Crystal  Symmetry  Method  Plasma frequency ω_p [eV]
Ca2InGa6CuSn5Pt  Imm2  ML-r²SCAN  4.12